Calculated results with some random noise added

At the approximate HSE06 level, Hf occupying one Zr site adjacent to the Zr vacancy in monoclinic ZrO2 (space group P21/c) (remark: the host may rearrange around Hf_Zr–v_Zr(0); Hf_Zr–v_Zr can rearrange into a lower defect; the host may rearrange around v_Zr(0); v_Zr can rearrange into a lower defect) shows a fixed-charge binding energy (q = 0) of 0.32 eV.